Neural-network predictions for real and hypothetical materials (not simulated directly).

Ba3Pt8In (R3m) by ML-r2SCAN meta-GGA → hyperbolic window width 0.00 eV
OsFePt (No. 107) by ML-r2SCAN meta-GGA → hyperbolic window width 0.00 eV
BaSr2Ga4 (I4/mmm) by ML-r2SCAN meta-GGA → hyperbolic window width 0.00 eV
LaTaN$_2$ (No. 62) by ML-r2SCAN meta-GGA → hyperbolic window width 0.00 eV
Rh2LaYSe4 (P2/m) by ML-r²SCAN+rVV10 → hyperbolic window width 0.01 eV
SrRhCuAl (No. 160) by ML-r2SCAN meta-GGA → hyperbolic window width 0.00 eV
SrRh$_2$SnP (No. 107) by ML-r2SCAN meta-GGA → hyperbolic window width 0.00 eV
Zr$_3$Ni$_4$Sn (No. 6) by ML-r2SCAN meta-GGA → hyperbolic window width 0.00 eV